# Estimates from a network trained on simulations for materials that may not exist (not first-principles results)

ML-r2SCAN gives SrFeSbO5 in C2/c (temperature: 300) an isotopically pure average lattice thermal conductivity at 300 K (r2SCAN, BTE) of 5 W m-1 K-1.

ML-r²SCAN+rVV10 gives BaPb2Hf2S7 in Cmc2_1 (T/K = 300) a κ_L (isotopically pure) of 0.9 W m-1 K-1.